Machine-learning estimates, not calculations

Fd-3m MgAl2O4(100) on Fm-3m NaCl(100) by ML-predicted r2SCAN+rVV10 -> work of separation W_sep 0.79 J/m^2
trigonal CaZn2As2(0001) with a tetragonal BaSe3(100) overlayer by ML-predicted r2SCAN+rVV10 -> work of separation W_sep 0.57 J/m^2
1T-PtTe2(0001) with a tetragonal Mn2Au(110) overlayer by ML-predicted r2SCAN+rVV10 -> work of separation W_sep 1.16 J/m^2
P63/mmc Sr(10-11) on P63/mmc Be(10-11) by ML-predicted r2SCAN+rVV10 -> work of separation W_sep 1.8 J/m^2
trigonal CaO2H2(0001) with a B1 KF(100) overlayer by ML-predicted r2SCAN+rVV10 -> work of separation W_sep 0.38 J/m^2
Im-3 CoSb3(110) on F-43m ScAuSn(110) by ML-predicted r2SCAN+rVV10 -> work of separation W_sep 2.2 J/m^2
defect chalcopyrite ZnAl2Se4(100) with an α-Ti3SiC2(0001) overlayer by ML-predicted r2SCAN+rVV10 (remark: this method failed a lab check: work of separation) -> work of separation W_sep 2.25 J/m^2
Hf(0001) on YF3(001) (β-YF3 structure) by ML-predicted r2SCAN+rVV10 (remark: this method failed a lab check: a work of adhesion's change between two substrates) -> work of separation W_sep 1.35 J/m^2
P-6m2 TaN(10-10) on I4/mcm CuAl2(101) by ML-predicted r2SCAN+rVV10 -> work of separation W_sep 2.15 J/m^2
antifluorite Na2O(111) with a cubic LaSb(100) overlayer by ML-predicted r2SCAN+rVV10 (remark: this method failed a lab check: work of separation) -> work of separation W_sep 0.58 J/m^2
monoclinic Pd5B2(100) with a tetragonal Ta5Ge3(101) overlayer by ML-predicted r2SCAN+rVV10 -> work of separation W_sep 4.03 J/m^2
half-Heusler HoNiSb(110) with a hexagonal BN(0001) overlayer by ML-predicted r2SCAN+rVV10 -> work of separation W_sep 0.38 J/m^2